Approximate values from a learned model for real and hypothetical materials (not simulated directly).

ML-r2SCAN run on orthorhombic In5P3S3 in Pmm2, #25, (011) slab finished: E_vac − E_VBM = 6.03 eV
ML-r2SCAN with HSE06's shift run on amorphous Ge88Lu12 oxynitride with 50% N (remark: a learned potential made the glass; this method failed a lab check) finished: predicted Tauc optical gap = 3.31 eV
ML-r2SCAN with HSE06 band edges run on Sr2CuO2Br in R-3m, C on O's site, in the growth that favours it most (remark: further charges may be stable) finished: defect formation energy at mid-gap = 6.91 eV
ML-r2SCAN run on tetragonal Si3Ge4C6 in I-4m2, #119 (remark: without LO-TO splitting) finished: maximum zone-center phonon frequency (no LO-TO splitting) = 890 cm^-1